A fitted model's guesses for known or invented materials (not calculations)

When Ir(111) on Hf-ended HfB2(0001) (aluminium diboride structure) is calculated with ML-r²SCAN+rVV10 (remark: this method failed a lab check), the ideal work of separation is 6.30 J m-2.